Rough figures, taken from calculations and perturbed at random

{"formula": "m-HfO₂", "case": "complex of a Ti substitutional on Hf and a missing Hf atom (Ti(Hf)–V(Hf))", "xc": "approximate HSE", "remark": "the host may rearrange around Ti_Hf–v_Hf(-1); Ti_Hf–v_Hf can rearrange into a lower defect; the host may rearrange around v_Hf(-1)", "binding energy Eb (positive if bound) for Ti(Hf)[0] + V(Hf)[-1] -> (Ti(Hf)–V(Hf))[-1] [eV]": 0.37}